# Learned estimates of DFT results

## Nb<sub>2</sub>PdAu (space group Cmmm)
ML-r2SCAN meta-GGA results
reflectance (λ = 550 nm): 60 %

## RbLiLa2Te4 (space group Cmcm)
ML-r2SCAN shifted to the HSE06 gap results
predicted E<sub>onset</sub> − E<sub>g</sub>: 0.49 eV

## TiV<sub>2</sub>HRu<sub>12</sub> (space group P3m1)
ML-r2SCAN meta-GGA results
second-order elastic constant C<sub>13</sub>: 189 GPa

## PdPtZn (space group Pm)
ML-r2SCAN meta-GGA results
g(E<sub>F</sub>): 0.40 per eV per atom